Machine-learning estimates, not calculations

CoSn2 (110) on a Cu3Sn (001) substrate by ML-estimated r2SCAN+rVV10 -> work of separation 1.9 J/m^2
Ni3N (10-11) on a Pt3Si (110) substrate by ML-estimated r2SCAN+rVV10 -> work of separation 4 J/m^2
Fm-3m Al(111) on P42/mnm MgF2(100) by ML-estimated r2SCAN+rVV10 (remark: this method failed a lab check: work of separation) -> work of separation 0.2 J/m^2
Mo2C (010) on a Sr2Ge (100) substrate by ML-estimated r2SCAN+rVV10 (remark: this method failed a lab check: work of separation) -> work of separation 1.9 J/m^2
V2AlC (10-10) on a Sn (100) substrate by ML-estimated r2SCAN+rVV10 -> work of separation 1.5 J/m^2
P63/mmc Cr2AlC(0001) on P6/mmm NbB2(0001) by ML-estimated r2SCAN+rVV10 -> work of separation 5.9 J/m^2
PrH2 (110) on a ZrS (001) substrate by ML-estimated r2SCAN+rVV10 -> work of separation 0.9 J/m^2
VN (100) on an InGaN2 (010) [wurtzite (10-10)] substrate by ML-estimated r2SCAN+rVV10 (remark: this method failed a lab check: work of separation) -> work of separation 1.8 J/m^2
Pd3S (110) on an Ag3Sn (001) substrate by ML-estimated r2SCAN+rVV10 -> work of separation 2.6 J/m^2
Fm-3m ZrN(100) on Im-3m K(100) by ML-estimated r2SCAN+rVV10 -> work of separation 0.5 J/m^2
Aem2 Ta3S2(010) on Pm-3m AuZn(110) by ML-estimated r2SCAN+rVV10 -> work of separation 0.7 J/m^2
Y2Si2O7 (110) on a Cu3TaSe4 (110) substrate by ML-estimated r2SCAN+rVV10 -> work of separation 0.6 J/m^2